Surrogate-model predictions

Calculations on the complex formed by a native silicon interstitial and ruthenium at a substitutional site in diamond cubic Si with ML-HSE06 yield a binding energy for Ru(Si)^+ + Si(i)^0 ⇌ (Ru(Si)-Si(i))^+ (positive = bound) of 2.22 eV.

Calculations on Fe on Al's site next to P on O's site in α-Al2O3 (R-3c) with ML-HSE06 yield a binding energy for Fe(Al)^0 + P(O)^3+ ⇌ (Fe(Al)-P(O))^3+ (positive = bound) of 1.39 eV.

With ML-predicted HSE06, we obtain for the complex formed by vanadium in an interstitial position and a lutetium atom occupying a hafnium lattice site in monoclinic HfO2 a binding energy for Lu(Hf)^- + vanadium(i)^3+ ⇌ (Lu(Hf)-vanadium(i))^2+ (positive = bound) of 0.93 eV.

With estimated HSE06, we obtain for the complex formed by a sulfur atom occupying a carbon lattice site and an indium atom occupying a silicon lattice site in 4H-SiC a binding energy for In(Si)^- + S(C)^0 ⇌ (In(Si)-S(C))^- (positive = bound) of 0.5 eV.

Calculations on Ge on Si's site next to interstitial Cu in alpha-quartz SiO2 (P3221) with ML-predicted HSE06 yield a binding energy for Ge(Si)^0 + Cu(i)^+ ⇌ (Ge(Si)-Cu(i))^+ (positive = bound) of 0.1 eV.

Calculations on the complex formed by sodium in an interstitial position and an iron atom occupying an aluminum lattice site in wurtzite AlN with ML-estimated HSE06 yield a binding energy for EF at the VBM (positive = bound) of -0.25 eV.

With ML-HSE06, we obtain for the complex formed by a strontium atom occupying a zinc lattice site and an indium atom occupying a zinc lattice site in wurtzite ZnO (P63mc) a binding energy for neutral pair from neutral constituents (positive = bound) of -0.03 eV.

Calculations on the complex formed by nickel in an interstitial position and a tantalum atom occupying a molybdenum lattice site in 2H-MoS2 with ML-estimated HSE06 yield a binding energy for EF at midgap (positive = bound) of 0.53 eV.